# Approximate values from a learned model for possibly hypothetical materials (not calculations)

Calculations on non-crystalline As–Sb–Te (50 at.% As, 20 at.% Sb and 30 at.% Te) with ML-r2SCAN+rVV10 (remark: a learned potential made the glass) yield an E<sub>form</sub> of 0.1 eV/atom.
With ML-r2SCAN+rVV10, we obtain for non-crystalline P<sub>0.24</sub>Se<sub>0.61</sub>S<sub>0.15</sub> (remark: a learned potential made the glass) an E<sub>form</sub> of 0.0 eV/atom.
Calculations on amorphous Sn43Zr24Co22W11 oxide with ML-r2SCAN+rVV10 (remark: a learned potential made the glass) yield an E<sub>form</sub> of -2.3 eV/atom.
Calculations on non-crystalline Al<sub>0.62</sub>Sc<sub>0.28</sub>Si<sub>0.1</sub>O<sub>1.55</sub> with ML-r2SCAN+rVV10 (remark: a learned potential made the glass) yield an E<sub>form</sub> of -3.4 eV/atom.
Calculations on non-crystalline Si–C–H (31 at.% Si, 35 at.% C and 34 at.% H, ρ = 2.101 g/cm³) with ML-r2SCAN+rVV10 (remark: a learned potential made the glass) yield an E<sub>form</sub> of 0.0 eV/atom.
With ML-r2SCAN+rVV10, we obtain for non-crystalline LaZrO<sub>x</sub>N<sub>y</sub> (La:Zr = 63:37, O:N = 70:30) (remark: a learned potential made the glass) an E<sub>form</sub> of -3.0 eV/atom.
Calculations on non-crystalline Ta<sub>0.87</sub>Mg<sub>0.13</sub>O<sub>2.305</sub> with ML-r2SCAN+rVV10 (remark: a learned potential made the glass) yield an E<sub>form</sub> of -3.0 eV/atom.
With ML-r2SCAN+rVV10, we obtain for non-crystalline Ag<sub>0.07</sub>Ta<sub>0.06</sub>Se<sub>0.87</sub> (remark: a learned potential made the glass) an E<sub>form</sub> of 0.0 eV/atom.
With ML-r2SCAN+rVV10, we obtain for amorphous In73Zn18Sn9 oxide (remark: a learned potential made the glass) an E<sub>form</sub> of -1.7 eV/atom.
Calculations on amorphous N33Si40C10H17 at 2.983 g/cm³ with ML-r2SCAN+rVV10 (remark: a learned potential made the glass) yield an E<sub>form</sub> of -0.6 eV/atom.
With ML-DFT (r2SCAN), we obtain for a-Fe–P (90 at.% Fe and 10 at.% P) (remark: a learned potential made the glass) an E<sub>form</sub> of 0.0 eV/atom.
Calculations on non-crystalline W<sub>0.44</sub>Sb<sub>0.31</sub>H<sub>0.25</sub> (ρ = 2.175 g/cm³) with ML-r2SCAN+rVV10 (remark: a learned potential made the glass) yield an E<sub>form</sub> of 0.4 eV/atom.
Calculations on non-crystalline Ge<sub>0.13</sub>Si<sub>0.21</sub>Te<sub>0.66</sub> with ML-r2SCAN+rVV10 (remark: a learned potential made the glass) yield an E<sub>form</sub> of 0.0 eV/atom.
Calculations on non-crystalline In<sub>0.79</sub>Mg<sub>0.18</sub>W<sub>0.03</sub>O<sub>1.455</sub> with ML-r2SCAN+rVV10 (remark: a learned potential made the glass) yield an E<sub>form</sub> of -2.0 eV/atom.
Calculations on amorphous Zr38H35W27 oxide with ML-r2SCAN+rVV10 (remark: a learned potential made the glass) yield an E<sub>form</sub> of -2.7 eV/atom.
With ML-r2SCAN+rVV10, we obtain for non-crystalline Si–H (64 at.% Si and 36 at.% H, ρ = 2.056 g/cm³) (remark: a learned potential made the glass) an E<sub>form</sub> of 0.2 eV/atom.
With ML-r2SCAN+rVV10, we obtain for non-crystalline carbon-hydrogen (50 at.% C and 50 at.% H, ρ = 2.215 g/cm³) (remark: a learned potential made the glass) an E<sub>form</sub> of 0.2 eV/atom.
Calculations on non-crystalline SiCaO<sub>x</sub>N<sub>y</sub> (Si:Ca = 82:18, O:N = 81:19) with ML-r2SCAN+rVV10 (remark: a learned potential made the glass) yield an E<sub>form</sub> of -2.6 eV/atom.
With ML-r2SCAN+rVV10, we obtain for non-crystalline Si<sub>0.71</sub>P<sub>0.24</sub>Al<sub>0.05</sub>O<sub>2.095</sub> (remark: a learned potential made the glass) an E<sub>form</sub> of -2.8 eV/atom.
Calculations on non-crystalline Si–C (66 at.% Si and 34 at.% C, ρ = 2.567 g/cm³) with ML-r2SCAN+rVV10 (remark: a learned potential made the glass) yield an E<sub>form</sub> of 0.3 eV/atom.
Calculations on non-crystalline Si<sub>0.49</sub>Li<sub>0.39</sub>B<sub>0.12</sub>O<sub>1.355</sub> with ML-r2SCAN+rVV10 (remark: a learned potential made the glass) yield an E<sub>form</sub> of -2.8 eV/atom.
Calculations on a-W–Nb (60 at.% W and 40 at.% Nb) with ML-DFT (r2SCAN) (remark: a learned potential made the glass) yield an E<sub>form</sub> of 0.3 eV/atom.
Calculations on non-crystalline Ni<sub>0.25</sub>Ti<sub>0.18</sub>C<sub>0.29</sub>N<sub>0.28</sub> (ρ = 1.854 g/cm³) with ML-r2SCAN+rVV10 (remark: a learned potential made the glass) yield an E<sub>form</sub> of -0.3 eV/atom.
With ML-r2SCAN+rVV10, we obtain for non-crystalline Sr<sub>0.55</sub>Ti<sub>0.34</sub>Te<sub>0.11</sub>O<sub>1.45</sub> (remark: a learned potential made the glass) an E<sub>form</sub> of -3.1 eV/atom.